## amorphous N-Si-H (40 at.% Si and 5 at.% H, balance N, ρ = 2.404 g/cm³)
ML-r²SCAN+rVV10 results
remark: a learned potential made the glass
average bond length d_avg: 1.768 Å

## amorphous Si69Ca31 at 2.244 g/cm³
ML-r²SCAN+rVV10 results
remark: a learned potential made the glass
average bond length d_avg: 2.544 Å

## amorphous Ta68B32 at 2.223 g/cm³
ML-r²SCAN+rVV10 results
remark: a learned potential made the glass
average bond length d_avg: 2.377 Å

## amorphous Hf0.79Sc0.16Si0.05O1.92
ML-r²SCAN+rVV10 results
remark: a learned potential made the glass
average bond length d_avg: 2.091 Å

## amorphous Sb61Zn21Sn18 oxide
ML-r²SCAN+rVV10 results
remark: a learned potential made the glass
average bond length d_avg: 2.007 Å

## amorphous LaZrOxNy (La:Zr = 66:34, O:N = 48:52)
ML-r²SCAN+rVV10 results
remark: a learned potential made the glass
average bond length d_avg: 2.388 Å

## amorphous Si0.41Sb0.09Se0.5
ML-r²SCAN+rVV10 results
remark: a learned potential made the glass
average bond length d_avg: 2.371 Å

## amorphous Sr0.83B0.17O1.085
ML-r²SCAN+rVV10 results
remark: a learned potential made the glass
average bond length d_avg: 2.438 Å

## amorphous Ge0.13Sb0.31S0.56
ML-r²SCAN+rVV10 results
remark: a learned potential made the glass
average bond length d_avg: 2.445 Å

## amorphous ZrHfOxNy (Zr:Hf = 78:22, O:N = 51:49)
ML-r²SCAN+rVV10 results
remark: a learned potential made the glass
average bond length d_avg: 2.156 Å

## amorphous SiGaLaOxNy (Si:Ga:La = 65:26:9, O:N = 77:23)
ML-r²SCAN+rVV10 results
remark: a learned potential made the glass
average bond length d_avg: 1.854 Å

## amorphous La0.69Sr0.24Al0.07O1.38
ML-r²SCAN+rVV10 results
remark: a learned potential made the glass
average bond length d_avg: 2.438 Å

## amorphous In66Si27Ga7 oxide
ML-r²SCAN+rVV10 results
remark: a learned potential made the glass
average bond length d_avg: 2.027 Å

## amorphous Mg0.44Zn0.33Ga0.23O1.115
ML-r²SCAN+rVV10 results
remark: a learned potential made the glass
average bond length d_avg: 1.974 Å

## amorphous Zn63W19Si18 oxide
ML-r²SCAN+rVV10 results
remark: a learned potential made the glass
average bond length d_avg: 1.893 Å

## Co0.87Nb0.04P0.09 glass
ML-r2SCAN meta-GGA results
remark: a learned potential made the glass
average bond length d_avg: 2.513 Å

## amorphous Sn0.56C0.44 (ρ = 2.061 g/cm³)
ML-r²SCAN+rVV10 results
remark: a learned potential made the glass
average bond length d_avg: 2.265 Å

## amorphous Zr0.13Si0.58N0.22H0.07 (ρ = 2.252 g/cm³)
ML-r²SCAN+rVV10 results
remark: a learned potential made the glass
average bond length d_avg: 2.158 Å

## amorphous Si0.6Ti0.25Ba0.15O1.85
ML-r²SCAN+rVV10 results
remark: a learned potential made the glass
average bond length d_avg: 1.983 Å

## amorphous Sb0.02B0.13S0.85
ML-r²SCAN+rVV10 results
remark: a learned potential made the glass
average bond length d_avg: 2.081 Å

## amorphous Se42P36S22
ML-r²SCAN+rVV10 results
remark: a learned potential made the glass
average bond length d_avg: 2.240 Å

## amorphous Ge0.13Sb0.53Se0.34
ML-r²SCAN+rVV10 results
remark: a learned potential made the glass
average bond length d_avg: 2.712 Å

## amorphous Al67Mg33 oxynitride with 41% N
ML-r²SCAN+rVV10 results
remark: a learned potential made the glass
average bond length d_avg: 1.919 Å

## amorphous O0.66H0.34 (ρ = 1.646 g/cm³)
ML-r²SCAN+rVV10 results
remark: a learned potential made the glass
average bond length d_avg: 1.709 Å